Approximate values from a learned model for known or invented materials (not simulated directly):

an Au(001) coating on ThO2(111) (fluorite structure) was studied in ML-r²SCAN+rVV10 with HSE06 band edges, where its Schottky barrier Φn equals 3.19 eV. V5Se4Ba (I4/m, no. 87) was studied in ML-r2SCAN meta-GGA, where its K0 equals 60 GPa. tetragonal HgCdTe2(100) [zincblende (110)] with a cubic V3Sb(110) overlayer was studied in ML-r²SCAN+rVV10 with HSE06 band edges (remark: this method failed a lab check), where its Schottky barrier Φn equals -0.35 eV. Zr2TiIr (Amm2, no. 38) was studied in ML-r2SCAN meta-GGA, where its ħω_p equals 3.00 eV. N on the Sn site in ordered Sn0.875Ge0.125O2 (Immm, no. 71) was studied in ML-DD-RSH-CAM (remark: further charges may be stable), where its (+1/0) level relative to the valence band maximum equals 1.90 eV. Within ML-r2SCAN meta-GGA, Ni4Sn3Si (P21/m) is found to have a ħω_p of 5.05 eV. Within ML-r2SCAN meta-GGA, a-Al0.64Si0.36O0.858N0.548 (remark: a learned potential made the glass) is found to have a ΔE_form of -2.25 eV/atom. Within ML-PBEsol+SOC, ScMg3Co8 (P3m1, no. 156) is found to have a ρ(300 K) of 24.7 μΩ·cm.